Surrogate-model predictions

C in Fd-3m, S at a site normally held by C and interstitial Fe on neighbouring sites | surrogate HSE06 (remark: shallow levels aren't counted) | position of the -1/-2 level above the VBM 5.24 eV
monoclinic ZrO2 in P21/c, complex of Sr substituting for Zr and a Co_i interstitial | ML-HSE06 | Fermi-level-dependent binding energy at mid-gap 1.15 eV
m-HfO2, Na on Hf's site next to a vacancy of Hf | ML-predicted HSE06 (remark: shallow levels aren't counted) | energy of the -5/-7 transition above the valence band top 2.91 eV
MgO in Fm-3m, La on the Mg site beside Fe in place of one Mg atom | surrogate HSE06 (remark: shallow levels aren't counted) | +1/0 level below the conduction band minimum 1.06 eV
β-Ga2O3, nearest-neighbour pair of the La-on-Ga substitution and substitutional Si on the O site | ML-estimated HSE06 | complex binding energy, La_Ga(0) + Si_O(0) → La_Ga–Si_O(0) 0.07 eV
alpha-quartz GeO2 in P3121, vacancy on the Ge sublattice with interstitial Cl as its nearest neighbour | ML-HSE06 (remark: shallow levels aren't counted) | location of ε(-1/-2) above the valence band edge 4.18 eV
4H-SiC, N occupying one Si site with substitutional Cl on the C site as its nearest neighbour | ML-estimated HSE06 (remark: shallow levels aren't counted) | transition level above valence band (+1/0) 2.57 eV
zinc-blende GaAs in F-43m, interstitial Cl and a single S atom replacing As on neighbouring sites | ML-predicted HSE06 (remark: shallow levels aren't counted) | thermodynamic charge transition level (+2/0) from the valence band 0.34 eV
alpha-Al2O3, Lu on Al's site next to Zn on Al's site | ML-HSE06 (remark: shallow levels aren't counted) | transition level below conduction band (+2/+1) 8.02 eV
hexagonal GaN, Ti_Ga-Ti_Ga complex | ML-HSE06 | charge-conserving binding energy for Ti_Ga(+1) + Ti_Ga(+1) → Ti_Ga–Ti_Ga(+2) -0.4 eV
diamond cubic Si, Pd on the Si sublattice as a nearest neighbour of the Zn-on-Si substitution | surrogate HSE06 (remark: shallow levels aren't counted) | 0/-1 thermodynamic level (from VBM) 0.93 eV
bulk 2H-MoS2, single Mo vacancy with Na substituting for Mo as its nearest neighbour | ML-HSE06 | binding energy of the -3 complex 1.41 eV
β-Si3N4, 1NN complex of Mg at a site normally held by Si with one Ba atom in place of a host Si atom | estimated HSE06 (remark: shallow levels aren't counted) | E_C − ε(-1/-2) 3.96 eV
crystalline InGaZnO4, with Ga and Zn ordered in rows, Si in place of one Zn atom paired with a missing Zn atom | estimated HSE06 (remark: shallow levels aren't counted) | ε(+2/+1) referenced to the valence band edge 0.59 eV
alpha-quartz SiO2 in P3221, Na on the Si site beside Be replacing a Si atom | surrogate HSE06 (remark: shallow levels aren't counted) | (-4/-5) level measured from the valence band maximum 5.38 eV
ZnTe in F-43m, +4 state of interstitial Zr atoms, zinc-blende | ML-estimated r2SCAN | activation energy for migration 1.61 eV
wurtzite AlN, P on Al's site next to Zn on Al's site | ML-predicted HSE06 | energy lowering upon pairing, P_Al(+2) + Zn_Al(-1) → P_Al–Zn_Al(+1) 1.22 eV
h-BN, gallium on the boron site paired with nitrogen substituting for boron | estimated HSE06 (remark: shallow levels aren't counted) | energy of the +1/0 transition above the valence band top 2.01 eV